compound & space group & theory & remark & result \\
\hline
amorphous Zn0.6Zr0.4O0.85N0.37 on GaN & - & ML-r2SCAN with hybrid band edges & a learned potential made the glass; this method failed a lab check & conduction band offset (barrier for electrons) 0.37 eV \\
LaCa4Ag & P4/mmm & ML-r2SCAN & - & free-carrier plasma frequency 2.69 eV \\